Rough figures, taken from calculations and perturbed at random.

The short answer is that the approximate HSE energy barrier for three-dimensional migration for vacancy-assisted diffusion of substitutional La on B sites in zinc blende boron nitride (-3 charge state) is about 4.8 eV.
The approximate HSE result for the energy barrier for three-dimensional migration of Ca migration by the vacancy mechanism in GaP (F-43m, zinc-blende, on Ga's site, paired with a vacancy of Ga, charge -4) (remark: The guest and the vacancy have formal charges of one sign, so they may repel, and be kept together only by the definition; The r2SCAN search in 216 sites also met a path whose top is at only about 1.9 eV) is about 2.6 eV.
Checked the approximate HSE E_mig along [1 0 1] for Sn diffusing interstitially in monoclinic hafnium oxide (neutral) and got about 2.01 eV.
Property: E_mig along [0 0 1]; system: Sb diffusing interstitially in α-quartz germanium dioxide (+3 charge state); approximate HSE value: about 0.99 eV.
The migration barrier within the (0 0 1) plane for vacancy-assisted diffusion of substitutional Sc on Ga sites in gallium nitride (GaN) (-3 charge state), according to approximate r²SCAN, is 2.57 eV.
System: vacancy-assisted diffusion of substitutional Ga on Ir sites in iridium (Ir); functional: approximate r²SCAN; energy barrier for three-dimensional migration: about 2.0 eV.
Using approximate r²SCAN, we find that the E_mig along [0 0 1] for Au migration by the interstitial mechanism in HfO2 (Pca21, polar orthorhombic, charge +3) is 1.94 eV.
Our approximate r²SCAN estimate of the E_mig along [0 0 1] for Ar diffusing interstitially in α-quartz germanium dioxide (neutral) is 0.70 eV.
The approximate HSE result for the energy barrier for three-dimensional migration of Ge diffusing interstitially in garnet YAG (+4 charge state) (remark: r2SCAN's barrier changed by -0.59 eV from the smaller supercell to the larger, so it may not be converged in the cell's size; In r2SCAN a form with the displaced host atom further from the guest, or the host further rearranged, lies up to 0.6 eV below the lowest compact form) is about 1.47 eV.
Estimated energy barrier for three-dimensional migration for Si diffusing interstitially in tetragonal strontium titanate (+4 charge state) (approximate r²SCAN): 1.54 eV.
For In migration by the vacancy mechanism in SnO2 (P42/mnm, rutile, on Sn's site, paired with a vacancy of Sn, charge -5) (remark: r2SCAN's barrier changed by -0.46 eV from the smaller supercell to the larger, so it may not be converged in the cell's size; The guest and the vacancy have formal charges of one sign, so they may repel, and be kept together only by the definition), approximate r²SCAN gives the energy barrier for three-dimensional migration as about 2.32 eV.
Approximate HSE E_mig along [0 0 1] for Ta diffusing interstitially in α-quartz germanium dioxide (+2 charge state, unpaired electrons: 1) (remark: In r2SCAN a form with the displaced host atom further from the guest, or the host further rearranged, lies up to 0.3 eV below the lowest compact form): 0.79 eV.
Applied to vacancy-assisted diffusion of substitutional Cu on Ni sites in fluorite-type nickel disilicide (remark: In r2SCAN the search met a form with two or more host atoms on other elements' sites, 2.9 eV under the path's top), approximate r²SCAN gives the energy barrier for three-dimensional migration as 3.38 eV.
The approximate HSE data give the energy barrier for three-dimensional migration for S migration by the interstitial mechanism in AlAs (F-43m, zinc-blende, charge 0) as about 1.0 eV.
When Si migration by the interstitial mechanism in YOF (R-3m, rhombohedral, charge +4) (remark: In r2SCAN a form with the displaced host atom further from the guest, or the host further rearranged, lies up to 0.3 eV below the lowest compact form; In r2SCAN the search met a form with two or more host atoms on other elements' sites, 2.6 eV under the path's top; The r2SCAN search in 96 sites also met a path whose top is at only about 1.6 eV; The lowest form's or the saddle's largest moves, in the smaller cell and then in HSE06, add up to over 0.8 Å, so HSE06's value is less sure) is treated with approximate r²SCAN, the migration barrier within the (0 0 1) plane is 2.3 eV.
System: vacancy-assisted diffusion of substitutional S on Se sites in bulk 2H-tungsten diselenide (neutral); functional: approximate HSE; migration barrier within the (0 0 1) plane: about 3.2 eV.
